# Machine-learning estimates for possibly hypothetical materials (not first-principles results)

We ran ML-r2SCAN+rVV10 on the Os(0001)/HfSi(210) interface (remark: this method failed a lab check) and found that its work of separation W_sep is 4.38 J/m2. When Pb(001) on ZnWO4(010) (wolframite structure) is calculated with ML-r2SCAN+rVV10 (remark: this method failed a lab check), the work of separation W_sep is 0.39 J/m2. When the Pb(111)/Ta-terminated tungsten carbide-structured TaN(10−12) interface is calculated with ML-r2SCAN+rVV10 (remark: this method failed a lab check), the work of separation W_sep is 2.36 J/m2. We ran ML-r2SCAN+rVV10 on Ir(001) on Si2N2O(010) (sinoite structure) (remark: this method failed a lab check) and found that its work of separation W_sep is 2.81 J/m2. When the Pt(001)/Ti2N(101) interface is calculated with ML-r2SCAN+rVV10 (remark: this method failed a lab check), the work of separation W_sep is 4.74 J/m2. We ran ML-r2SCAN+rVV10 on CuAu(101) on OsO2(110) (rutile structure) (remark: this method failed a lab check) and found that its work of separation W_sep is 1.63 J/m2. When the Rh(001)/C-terminated Ti3AlC(001) interface is calculated with ML-r2SCAN+rVV10 (remark: this method failed a lab check), the work of separation W_sep is 5.22 J/m2. When the Al(001)/MoC(10−11) interface is calculated with ML-r2SCAN+rVV10 (remark: this method failed a lab check), the work of separation W_sep is 3.31 J/m2. We ran ML-r2SCAN+rVV10 on the Be(0001)/Ni2Si(210) interface (remark: this method failed a lab check) and found that its work of separation W_sep is 3.37 J/m2. When the Pt(111)/MoSi2(110) interface is calculated with ML-r2SCAN+rVV10 (remark: this method failed a lab check), the work of separation W_sep is 4.66 J/m2. We ran ML-r2SCAN+rVV10 on Ir(111) on GaN(11−20) (wurtzite structure) (remark: this method failed a lab check) and found that its work of separation W_sep is 2.29 J/m2. When the Pt(111)/Ti-terminated Ti2SnC(0001) interface is calculated with ML-r2SCAN+rVV10 (remark: this method failed a lab check), the work of separation W_sep is 6.14 J/m2.